Estimated by a model fitted to DFT

1. F-43m GaP(110) on I4/mmm Ba2ZnN2(001): ML-r²SCAN+rVV10 work of separation 0.9 J m-2